In place of calculations or measurements, all entries below give a machine-learned model's estimate of what the named method would yield. Some random noise has been added.

The surrogate HSE06 data give the defect-pair binding energy for one Ru atom in place of a host Si atom directly beside one Zr atom in place of a host Si atom in SiGe, ordered as zinc blende (the real alloy is random) (remark: all defects neutral) as 0.5 eV.
If you need the interstitial trapping energy for an interstitial W atom trapped by the Mg2V complex in Si (Fd-3m) (remark: all defects neutral), surrogate HSE06 gives 3.0 eV.
With the surrogate HSE06 functional, the neutral binding energy (referenced to the two isolated neutral defects, positive if pairing is favoured) for an interstitial Na atom and Bi substituting for Ge in adjacent positions in the SiGe (F-43m) lattice works out to 0.2 eV.
The trapping energy (energy released when the neutral cluster binds one more neutral interstitial) for one F atom in an interstitial position trapped by a vacancy whose nearest neighbours include two Al in Ge, according to surrogate HSE06, is 3.4 eV.
With exchange and correlation described by surrogate HSE06, the neutral complex binding energy for SiGe, ordered as zinc blende (the real alloy is random) with Se at a site normally held by Ge sitting right next to a single La atom replacing Si is 2.6 eV.
Modelling a single Na atom replacing Si paired with the Zr_Si substitutional defect at nearest-neighbour distance in SiGe (F-43m) with surrogate HSE06, one finds that the pair stabilization energy (energy saved by combining two neutral defects into a neutral complex) is 2.3 eV.
At the surrogate HSE06 level, the pair dissociation energy (energy needed to split the neutral pair into isolated neutral defects) for one Sr atom in place of a host Ge atom and a single Sc atom replacing Ge side by side in SiGe (F-43m) is 1.1 eV.
Result for a single H interstitial held at a complex of one vacancy and two Sn on adjoining lattice sites in silicon, surrogate HSE06 level, attachment energy (one extra neutral interstitial joining a neutral cluster, positive if bound): 2.4 eV.
At the surrogate HSE06 level, the binding energy (separated minus paired, all defects neutral) for the nearest-neighbour pair of a single Sn atom replacing Si and Y at a site normally held by Si in SiGe, ordered as zinc blende (the real alloy is random) is about 0.4 eV.
The defect-defect binding energy obtained with surrogate HSE06 for SiGe (F-43m) with Ni at an interstitial site sitting right next to the O_Si substitutional defect (remark: all defects neutral) is 1.3 eV.
For the 1NN complex of the vanadium-on-Si substitution with F occupying one Si site in SiGe (remark: all defects neutral), the binding energy at the surrogate HSE06 level of theory is 0.94 eV.
Q: What is the surrogate HSE06 interstitial trapping energy for the Nb_i defect trapped by the TeV cluster in Ge (remark: all defects neutral)? A: 2.5 eV.
In this work, the total cluster binding energy for a vacancy with three Bi and one N on neighbouring lattice sites in silicon (remark: all defects neutral) at the surrogate HSE06 level is about 7.98 eV.
Modelling a single Zn interstitial immediately neighbouring substitutional H on the Ge site in SiGe with surrogate HSE06, one finds that the binding energy (cost of moving the two defects far apart, all species neutral) is 4.2 eV.
Within the surrogate HSE06 approximation, the total vacancy-dopant binding energy for a single Be2Ge2V defect in silicon (remark: all defects neutral) takes the value 4.39 eV.
Within surrogate HSE06, the cluster binding energy (isolated neutral vacancy and dopants minus the neutral cluster) for a vacancy with one Mg and three Ge on neighbouring lattice sites in silicon comes to about 4.5 eV.
Modelling a defect pair in SiGe (F-43m) with P at a site normally held by Ge next to Ca on the Ge sublattice with surrogate HSE06, one finds that the binding energy (drop in energy from two distant neutral defects to one neutral pair) is 1.2 eV.
